Mo, single iron impurity atom; ML-DFT-r2SCAN; enthalpy of solution from the pure element 0.61 eV
LiTlBr4 [I4mm]; ML-r2SCAN+rVV10; predicted energy band gap 1.75 eV
monolayer SnS2 on Cu(100); ML-r2SCAN+rVV10; ideal work of separation (unrelaxed) 3.89 J m-2
Ag1 B1 Ca1 Ni3 [P6/mmm]; ML-r2SCAN+rVV10; predicted energy band gap 0.00 eV
SnO2 [P42/mnm], Co on Sn's site, in the growth that favours it most; ML-r2SCAN with HSE06 band edges (remark: further charges may be stable); defect formation energy at mid-gap 2.00 eV
HfPt9In2 [P4/mmm], In and Hf on each other's sites, charge: 0; ML-DFT-r2SCAN; formation energy of a close antisite pair 0.06 eV
Ce1 H4 La3 Se4 [P$\bar{1}$]; ML-DFT-r2SCAN; hole effective mass 16.9 m₀
Ba1 Te3 [P$\bar{4}$2$_{1}$m], F dopant on a Te site (F$_\text{Te}$); ML-DFT-HSE06 (remark: further charges may be stable); transition level ε(+/0) measured from the VBM 0.51 eV
amorphous SiO$_{2}$–Al$_{2}$O$_{3}$–TiO$_{2}$ (69.9 mol% SiO$_{2}$, 20.5 mol% Al$_{2}$O$_{3}$, 9.6 mol% TiO$_{2}$); ML-DFT-HSE06 (remark: a learned potential made the glass); predicted electronic gap counting tail states 4.60 eV
In$_{0.5625}$Al$_{0.1875}$Ga$_{0.25}$As/Al$_{x}$Ga$_{1-x}$As (x = 0.875) heterojunction, coherently strained to (001)-oriented GaAs; ML-HSE06 + SOC (remark: this method failed a lab check); valence band lineup (first layer measured from the second layer) 0.58 eV
In2 Ir2 La3 Si4 [Immm]; ML-DFT-r2SCAN; plasma frequency 2.84 eV
Ba4 Cu1 O12 Re2 [C2/m], neutral Ba vacancy (V$_\text{Ba}$), barium chemical potential at its upper limit; ML-DFT-r2SCAN; formation energy 9.04 eV